Surrogate-model predictions

| formula | theory | remark | interfacial work of separation [J m⁻²] |
|---|---|---|---|
| R-3m PtCoO2(0001)/P63/mmc Tl(10-10) stack | estimated r2SCAN+rVV10 | - | 3.2 |
| Fd-3m ZrMo2(100) on I4/mmm NbGa3(112) | estimated r2SCAN+rVV10 | - | 4.18 |
| P63/mmc Re(0001) on C2/m Nb2Se(100) | estimated r2SCAN+rVV10 | - | 2.98 |
| P63/mmc Co(10-11)/Pbcn MgTe2O5(010) stack | estimated r2SCAN+rVV10 | this method failed a lab check: work of separation | 1.23 |